Estimates for ideal, clean interfaces

rhombohedral Ti$_5$Al$_2$C$_3$ (0001)/β-TeO$_3$ (01$\bar{1}$2)
functional: estimated r²SCAN+rVV10
remark: this method failed a lab check: work of separation
work of separation per unit area: 10.31 J m-2

Fm-3m Ag(111) on Fm-3m Cs2GeF6(111)
functional: estimated r²SCAN+rVV10
remark: this method failed a lab check: work of separation
work of separation per unit area: 0.25 J m-2

Au (001) deposited on B-terminated W$_2$B (001)
functional: estimated r²SCAN+rVV10
remark: this method has passed no lab check, and failed one on pairs that react
interface separation energy: 2.75 J m-2

Au (001) deposited on PdSi (111)
functional: estimated r²SCAN+rVV10
remark: this method has passed no lab check, and failed one on pairs that react
interface separation energy: 2.41 J m-2

P4/nmm LaCuOS(102) on F-43m ZnSe(110)
functional: estimated r²SCAN+rVV10
work of separation per unit area: 0.79 J m-2

hexagonal Ti (0001)/orthorhombic YF$_3$ (010)
functional: estimated r²SCAN+rVV10
remark: this method failed a lab check: work of separation
work of separation per unit area: 0.97 J m-2

Ama2 Sr2GeSe4(100) on Pm-3m CsBr(110)
functional: estimated r²SCAN+rVV10
work of separation per unit area: 0.41 J m-2

B2 HoRh (111)/cubic ScAl$_3$ (100)
functional: estimated r²SCAN+rVV10
work of separation per unit area: 3.51 J m-2